## GaN channel with an amorphous Nb$_{0.9}$Zn$_{0.1}$O$_{1.45}$ dielectric
ML-r2SCAN with hybrid band edges results
remark: a learned potential made the glass; this method failed a lab check
conduction band step from GaN to Nb$_{0.9}$Zn$_{0.1}$O$_{1.45}$: 0.57 eV

## Si channel with an amorphous Zr$_2$Sc$_2$O$_7$ dielectric
ML-r2SCAN with hybrid band edges results
remark: a learned potential made the glass; this method failed a lab check
conduction band step from Si to Zr$_2$Sc$_2$O$_7$: 1.31 eV

## 1L-WS$_2$ channel with an amorphous LaNbO$_4$ dielectric
ML-r2SCAN with hybrid band edges results
remark: a learned potential made the glass; this method failed a lab check
conduction band step from WS$_2$ to LaNbO$_4$: 1.80 eV

## GaN channel with an amorphous B$_{0.7}$Ti$_{0.3}$O$_{1.65}$ dielectric
ML-r2SCAN with hybrid band edges results
remark: a learned potential made the glass; this method failed a lab check
conduction band step from GaN to B$_{0.7}$Ti$_{0.3}$O$_{1.65}$: 1.90 eV

## amorphous Zr0.7Pr0.3O1.85 on 4H-SiC
ML-r2SCAN with hybrid band edges results
remark: a learned potential made the glass; this method failed a lab check; 4f levels left out
conduction band step from 4H-SiC to Zr$_{0.7}$Pr$_{0.3}$O$_{1.85}$: 0.29 eV

## Si channel with an amorphous Nb$_{0.9}$Si$_{0.1}$O$_{2.45}$ dielectric
ML-r2SCAN with hybrid band edges results
remark: a learned potential made the glass; this method failed a lab check
conduction band step from Si to Nb$_{0.9}$Si$_{0.1}$O$_{2.45}$: 0.20 eV

## amorphous Si0.9B0.1O1.19N0.51 on GaN
ML-r2SCAN with hybrid band edges results
remark: a learned potential made the glass; this method failed a lab check
conduction band step from GaN to Si$_{0.9}$B$_{0.1}$O$_{1.19}$N$_{0.51}$: 3.55 eV

## amorphous Zn0.6Si0.4O1.7 on 4H-SiC
ML-r2SCAN with hybrid band edges results
remark: a learned potential made the glass; this method failed a lab check
conduction band step from 4H-SiC to Zn$_{0.6}$Si$_{0.4}$O$_{1.7}$: 0.15 eV